# Predictions of a model fitted to DFT for known or invented materials (not first-principles results)

orthorhombic GeAsTe (Pnna) was studied in ML-r2SCAN and r2SCAN+rVV10, where its static relative permittivity equals 12.4.
triclinic Se$_{4}$H$_{14}$N$_{2}$O$_{10}$Te$_{2}$Nb$_{2}$ (P$\bar{1}$) was studied in ML-r2SCAN+U and r2SCAN+U+rVV10, where its static relative permittivity equals 11.4.
Within ML-r2SCAN meta-GGA, cubic Tl$_{2}$AgInF$_{6}$ (Fm$\bar{3}$m) is found to have a static relative permittivity of 21.0.
orthorhombic Tl$_{2}$Ti$_{2}$O$_{7}$ (Pnma) was studied in ML-PBEsol+U, where its static relative permittivity equals 66.
MgF2 (P42/mnm) was studied in ML-r2SCAN and HSE06, where its static relative permittivity equals 5.06.
Within ML-r2SCAN+U, with HSE06's ε∞, tetragonal Ba$_{2}$YHO$_{3}$ (P4/nmm) is found to have a static relative permittivity of 23.0.
Within ML-r2SCAN+U, orthorhombic V$_{3}$AlO$_{7}$ (Ama2) is found to have a static relative permittivity of 19.2.
monoclinic Sc$_{2}$Mg$_{2}$O$_{5}$ (C2/c) was studied in ML-r2SCAN meta-GGA, where its static relative permittivity equals 14.2.
Within ML-r2SCAN meta-GGA, BaSr2Ta6Ge3O24 (P-1) is found to have a static relative permittivity of 25.4.
orthorhombic BiIn$_{2}$RuO$_{8}$ (Cmmm) was studied in ML-PBEsol+U, where its static relative permittivity equals 26.6.
tetragonal barium triselenide (P$\bar{4}$2$_{1}$m) was studied in ML-r2SCAN and r2SCAN+rVV10, where its static relative permittivity equals 13.5.
Within ML-r2SCAN meta-GGA, Ba2(PO4)I (P21/c) is found to have a static relative permittivity of 9.2.
orthorhombic GaAs$_{3}$O$_{6}$ (Cmc2$_{1}$) was studied in ML-r2SCAN+U and HSE06, where its static relative permittivity equals 9.2.
Within ML-HSE06 hybrid DFT, monoclinic Sn$_{2}$PoO$_{6}$ (C2/c) is found to have a static relative permittivity of 24.5.
Within ML-r2SCAN+rVV10 and HSE06, hexagonal C$_{8}$H$_{20}$Br$_{2}$MnO$_{6}$ (P$\bar{6}$m2) is found to have a static relative permittivity of 4.07.
orthorhombic Ra$_{2}$SiO$_{4}$ (Pnma) was studied in ML-r2SCAN meta-GGA, where its static relative permittivity equals 17.0.
Cs3Rb9Tl2Sn16Pb6 (P21/c) was studied in ML-r2SCAN meta-GGA, where its static relative permittivity equals 15.8.
Within ML-r2SCANh, triclinic Y$_{16}$Bi$_{15}$MnO$_{48}$ (P1) is found to have a static relative permittivity of 22.0.
Within ML-r2SCAN meta-GGA, K5AuP2 (C2) is found to have a static relative permittivity of 11.5.
double perovskite Ba2MgUO6 was studied in ML-r2SCAN meta-GGA, where its static relative permittivity equals 16.9.
NaBiFeNbO6 (R3) was studied in ML-r2SCAN+U, with PBEsol+U's ε∞, where its static relative permittivity equals 42.8.
orthorhombic Ca$_{3}$C$_{3}$Te (Cmcm) was studied in ML-r2SCAN meta-GGA, where its static relative permittivity equals 16.6.
monoclinic SrSn$_{3}$Se$_{4}$ (Pm) was studied in ML-r2SCANh, where its static relative permittivity equals 34.6.
Within ML-r2SCAN and r2SCAN+rVV10, BaCa2BiP (P4/mmm) is found to have a static relative permittivity of 28.8.